Estimated by a model fitted to DFT

P63/mmc WSe2(0001) on P-3m1 BaMg2As2(0001) by ML-r2SCAN+rVV10 → work per unit area to separate the interface into two free surfaces 0.4 J/m²
film of Ca3SiO(110) on Tm2O2S(0001) by ML-r2SCAN+rVV10 → work per unit area to separate the interface into two free surfaces 1.4 J/m²
film of Pt(111) on CuAu(001) by ML-r2SCAN+rVV10 → work per unit area to separate the interface into two free surfaces 4.3 J/m²
film of SrHg(100) on TaP(103) by ML-r2SCAN+rVV10 → work per unit area to separate the interface into two free surfaces 1.9 J/m²